Predictions of a model fitted to DFT for real and hypothetical materials.

Calculations on I41/amd YSi2(101) on P63/mmc Pt2B(0001) with ML-r2SCAN+rVV10 (remark: this method failed a lab check) yield a work of separation of 3.64 J/m².